None of the values below was calculated or measured; each is a machine-learned estimate of what the named method would yield. Some random noise has been added.

We consider the Pd(111)-on-HfO2(111) (baddeleyite structure) interface carrying 0.20 ML of S (remark: not checked against measurements), for which the surrogate r2SCAN separation energy per unit area (after relaxation, impurity kept on the side that minimizes the energy) is about 0.23 J/m².
Surrogate r2SCAN | Ru(0001) on IrSi(011) (MnP structure) with N at 8.3 atoms per nm² trapped beneath the film (remark: not checked against measurements) | separation energy per unit area (after relaxation, impurity kept on the side that minimizes the energy) | about 1.9 J/m2
When the Ag(111)/TiN(001) (rock salt structure) boundary decorated with Mg at a coverage of 0.43 ML (remark: this method has passed no lab check, and failed one on pairs that react) is treated with surrogate r2SCAN+rVV10, the relaxed separation energy per unit area is 1.55 J/m2.
Our surrogate r2SCAN+rVV10 estimate of the relaxed separation energy per unit area for an overlayer of Sb(0001) on RuB2(110) (ruthenium diboride structure) with B impurities at 5.3e14 cm⁻² at the buried interface (remark: this method has passed no lab check, and failed one on pairs that react) is about 0.81 J/m².
The surrogate r2SCAN+rVV10 result for the work of separation (relaxed separated slabs minus the joined interface, per unit area, with the impurity on its preferred side) of the Au(111)/MoC(10-10) (tungsten carbide structure) interface after the addition of N at 2/3 monolayer coverage (remark: this method has passed no lab check, and failed one on pairs that react) is 0.8 J/m2.
Surrogate r2SCAN | Au(111) on rock salt-type BaO(001) with 0.67 ML of F trapped beneath the film (remark: not checked against measurements) | work of adhesion (energy per area to part the interface into relaxed surfaces, leaving the impurity where the energy is lower) | about 0.7 J/m²
In the surrogate r2SCAN description of Al(111) on Nb-ended aluminium diboride-type NbB2(0001) with a sheet density of 6.9e14 O atoms per cm² where the two meet (remark: not checked against measurements), the impurity-modified work of separation is 1.6 J/m².
Surrogate r2SCAN | the Ru(0001)/Zr-ended CaZrO3(010) (orthorhombic perovskite structure) junction incorporating P at an areal density of 4.2 nm^-2 (remark: not checked against measurements) | relaxed work of separation | 0.54 J/m²
This section concerns Ta(110) in contact with BaO-ended BaTiO3(001) (cubic perovskite structure) across an interface containing C at a coverage of 0.33 ML (remark: this method failed a lab check: a work of adhesion's change between two substrates), whose relaxed separation work (lower of the values for leaving the impurity on the film or on the substrate) in surrogate r2SCAN+rVV10 is 0.8 J/m2.
Using surrogate r2SCAN, we find that the work of separation after relaxation for a film of TiAl(101) on PtCoO2(01-12) (delafossite structure) with 0.85 ML of S at the interface (remark: not checked against measurements) is 0.37 J/m².
Estimated work of separation after relaxation for the La(111)/Ti2N(101) (anti-rutile structure) interface with 8.8 atoms/nm² of Zr (remark: this method has passed no lab check, and failed one on pairs that react) (surrogate r2SCAN+rVV10): 2.27 J/m2.
Using surrogate r2SCAN, we find that the work of adhesion (energy per area to part the interface into relaxed surfaces, leaving the impurity where the energy is lower) for the Ga(010)/fluorite-type NiSi2(110) stack with O at 5.9 atoms per nm² between the layers (remark: not checked against measurements) is 0.9 J/m2.
In this work, the relaxed separation work (lower of the values for leaving the impurity on the film or on the substrate) for an overlayer of W(110) on B-ended aluminium diboride-type HfB2(0001) with C at 5.9 atoms per nm² at the buried interface (remark: this method has passed no lab check, and failed one on pairs that react) at the surrogate r2SCAN+rVV10 level is 3.89 J/m2.
